Compound  Theory  Remark  Electron barrier height [eV]
1L MoTe2 supported on VS2  ML-r²SCAN+rVV10 with HSE06 band edges  this method failed a lab check  1.30
1L HfS2 supported on TiC(100)  ML-r²SCAN+rVV10 with HSE06 band edges  this method failed a lab check  0.26
monolayer GaS on Pd(110)  ML-r²SCAN+rVV10 with HSE06 band edges  this method failed a lab check  1.11
monolayer InSe on TiC(100)  ML-r²SCAN+rVV10 with HSE06 band edges  this method failed a lab check  0.49
1L GeS supported on MoSi2(110)  ML-r²SCAN+rVV10 with HSE06 band edges  this method failed a lab check  0.89
monolayer α-In2Se3 (tetrahedral In down) on Cu(100)  ML-r²SCAN+rVV10 with HSE06 band edges  this method failed a lab check  0.21
1L h-BN supported on Sn(100)  ML-r²SCAN+rVV10 with HSE06 band edges  this method failed a lab check  2.83
1L WSi2N4 supported on Td-WTe2  ML-r²SCAN+rVV10 with HSE06 band edges  this method failed a lab check  1.58
1L SnS supported on TiN(110)  ML-r²SCAN+rVV10 with HSE06 band edges  this method failed a lab check  1.05
1L ZrS2 supported on Ta2Se  ML-r²SCAN+rVV10 with HSE06 band edges  this method failed a lab check  0.26
1L MoSe2 supported on PtTe  ML-r²SCAN+rVV10 with HSE06 band edges  this method failed a lab check  1.01
1L WSi2N4 supported on TiC(100)  ML-r²SCAN+rVV10 with HSE06 band edges  this method failed a lab check  1.39